ML estimates for known or invented materials (not simulated directly):

With ML-HSE06+SOC, we obtain for the Ge<sub>0.8125</sub>Si<sub>0.1875</sub>/Ge<sub>0.125</sub>Si<sub>0.875</sub> heterojunction, coherently strained to (001)-oriented Si<sub>0.78125</sub>Ge<sub>0.21875</sub> (remark: this method failed a lab check) a conduction-band edge of the second layer above that of the first layer of -0.34 eV.
Calculations on amorphous Si<sub>33.3</sub>Mg<sub>2.2</sub>Sr<sub>1.1</sub>O<sub>50.8</sub>N<sub>12.7</sub> with ML-HSE06 hybrid DFT (remark: a learned potential made the glass) yield a predicted band gap E<sub>g</sub> including band-tail states of 4.76 eV.
With ML-r2SCAN+D4, we obtain for LuPrO<sub>2</sub>I<sub>2</sub> [P4mm] a K<sub>0</sub> of 32.6 GPa.
With ML-r2SCAN+rVV10 with HSE06 band edges, we obtain for the MgWO<sub>4</sub>(010)/Te<sub>2</sub>SO<sub>7</sub>(110) interface a valence-band edge of the film above that of the substrate of 0.01 eV.
With ML-r2SCAN meta-GGA, we obtain for IrCu<sub>9</sub>Zn<sub>3</sub>Hf<sub>2</sub> [P4/mmm] an enthalpy of formation of -0.15 eV per atom.
With ML-r2SCAN meta-GGA, we obtain for Ti<sub>3</sub>C<sub>2</sub>Bi [P6<sub>3</sub>/mmc] an electron-phonon resistivity at 300 K of 20.4 micro-ohm cm.
With ML-r2SCAN meta-GGA, we obtain for Ba4Fe4O11 [P2/c] a predicted energy gap of 0.52 eV.
Calculations on Hf<sub>2</sub>S<sub>9</sub>As<sub>2</sub> [C2/m] with ML-r2SCAN meta-GGA yield an enthalpy of formation of -0.82 eV per atom.